Surrogate-model predictions for materials that may not exist.

## Cu<sub>6</sub>ZnIn (space group P-6m2), neutral Va<sub>In</sub>, indium-rich environment
ML-r²SCAN results
E<sub>form</sub>: 1.32 eV

## CuMn<sub>2</sub>O<sub>4</sub> (space group P2<sub>1</sub>/c), neutral Va<sub>Cu</sub>, copper-rich environment
ML-r²SCAN+U results
E<sub>form</sub>: 1.24 eV

## Cu<sub>2</sub>MgMn<sub>2</sub>O<sub>6</sub> (space group Cm), neutral Va<sub>Cu</sub>, copper-rich environment
ML-r²SCAN+rVV10 results
E<sub>form</sub>: 0.72 eV

## Rb2AgTaTe4 (space group Fddd), neutral Ag vacancy, Ag-rich
ML-r²SCAN results
E<sub>form</sub>: 1.21 eV

## Zr<sub>2</sub>AlB<sub>2</sub> (space group P-6m2), neutral Va<sub>Zr</sub>, zirconium-rich environment
ML-r²SCAN results
E<sub>form</sub>: 4.55 eV

## V2MoO4 (space group Pnma), neutral O vacancy, O-rich
ML-r²SCAN+U results
E<sub>form</sub>: 5.33 eV

## Hf<sub>3</sub>MoSe<sub>8</sub> (space group P-6m2), neutral Va<sub>Hf</sub>, hafnium-rich environment
ML-r²SCAN+rVV10 results
E<sub>form</sub>: 6.35 eV

## BaLa<sub>4</sub>Si<sub>3</sub>O<sub>13</sub> (space group P-3), neutral Va<sub>O</sub>, oxygen-rich environment
ML-r²SCAN results
E<sub>form</sub>: 5.96 eV

## Ba<sub>4</sub>Hf<sub>3</sub>TaO<sub>12</sub> (space group Im-3m), neutral Va<sub>Hf</sub>, hafnium-rich environment
ML-r²SCAN results
E<sub>form</sub>: 2.55 eV

## NaSr<sub>3</sub>TaO<sub>6</sub> (space group R-3c), neutral Va<sub>Sr</sub>, strontium-rich environment
ML-r²SCAN results
E<sub>form</sub>: 8.87 eV

## MgPdAgAu (space group F-43m), neutral Va<sub>Mg</sub>, magnesium-rich environment
ML-r²SCAN results
E<sub>form</sub>: 2.11 eV

## NbB<sub>2</sub> (space group P6/mmm), neutral Va<sub>Nb</sub>, niobium-rich environment
ML-r²SCAN results
E<sub>form</sub>: 1.17 eV

## CuAg<sub>3</sub>Zn<sub>4</sub> (space group F-43m), neutral Va<sub>Cu</sub>, copper-rich environment
ML-r²SCAN results
E<sub>form</sub>: 0.23 eV

## Hf<sub>4</sub>Ta<sub>6</sub>Cr<sub>2</sub>Si<sub>5</sub>C<sub>2</sub> (space group Ibam), neutral Va<sub>Ta</sub>, tantalum-rich environment
ML-r²SCAN results
E<sub>form</sub>: 2.82 eV

## La2MnRh3Ge4 (space group P-4m2), neutral Ge vacancy, Ge-rich
ML-r²SCAN results
E<sub>form</sub>: 1.98 eV

## BaRuO4 (space group I41/a), neutral O vacancy, O-rich
ML-r²SCAN results
E<sub>form</sub>: 2.26 eV

## YSi<sub>2</sub> (space group I4<sub>1</sub>/amd), neutral Va<sub>Y</sub>, yttrium-rich environment
ML-r²SCAN results
E<sub>form</sub>: 2.84 eV

## Ca<sub>7</sub>Zr<sub>14</sub>Nb<sub>2</sub>O<sub>40</sub> (space group P4<sub>1</sub>), neutral Va<sub>O</sub>, oxygen-rich environment
ML-r²SCAN results
E<sub>form</sub>: 5.45 eV

## MoLaAl2 (space group P4/mmm), neutral Mo vacancy, Mo-rich
ML-r²SCAN results
E<sub>form</sub>: 0.98 eV

## NiY<sub>3</sub>S<sub>6</sub> (space group Pnma), neutral Va<sub>S</sub>, sulfur-rich environment
ML-r²SCAN results
E<sub>form</sub>: 1.01 eV

## LaHf<sub>4</sub>N<sub>5</sub> (space group R-3m), neutral Va<sub>N</sub>, nitrogen-rich environment
ML-r²SCAN results
E<sub>form</sub>: 3.58 eV

## SrCa2La6Y9Au3 (space group P212121), neutral Ca vacancy, Ca-rich
ML-r²SCAN results
E<sub>form</sub>: 1.41 eV

## SrTi<sub>2</sub>O<sub>4</sub> (space group Cmcm), neutral Va<sub>Sr</sub>, strontium-rich environment
ML-r²SCAN+U results
E<sub>form</sub>: 3.16 eV

## Tl<sub>2</sub>CuVS<sub>4</sub> (space group Fddd), neutral Va<sub>S</sub>, sulfur-rich environment
ML-r²SCAN+rVV10 results
E<sub>form</sub>: 2.70 eV

## Sc12InGa3Ni3 (space group Im-3), neutral Ni vacancy, Ni-rich
ML-r²SCAN results
E<sub>form</sub>: 1.58 eV

## PoLaAuThS5 (space group Fmmm), neutral S vacancy, S-rich
ML-r²SCAN results
E<sub>form</sub>: 1.62 eV

## Y<sub>2</sub>FeRuO<sub>7</sub> (space group Imma), neutral Va<sub>Y</sub>, yttrium-rich environment
ML-r²SCAN+U results
E<sub>form</sub>: 11.53 eV

## LiNbRh<sub>4</sub>Ga<sub>2</sub> (space group P4/mmm), neutral Va<sub>Ga</sub>, gallium-rich environment
ML-r²SCAN results
E<sub>form</sub>: 3.40 eV

## Ta2Ru3Pt2 (space group C2/m), neutral Ta vacancy, Ta-rich
ML-r²SCAN results
E<sub>form</sub>: 3.64 eV

## Mn<sub>3</sub>Ge<sub>2</sub>P<sub>4</sub>Se<sub>8</sub>S<sub>4</sub> (space group Cc), neutral Va<sub>Ge</sub>, germanium-rich environment
ML-r²SCAN results
E<sub>form</sub>: 1.61 eV

## Na<sub>2</sub>ZnSe<sub>2</sub> (space group Ibam), neutral Va<sub>Na</sub>, sodium-rich environment
ML-r²SCAN results
E<sub>form</sub>: 3.03 eV

## Zr<sub>4</sub>CrRe<sub>3</sub>W<sub>4</sub> (space group Immm), neutral Va<sub>W</sub>, tungsten-rich environment
ML-r²SCAN results
E<sub>form</sub>: 3.64 eV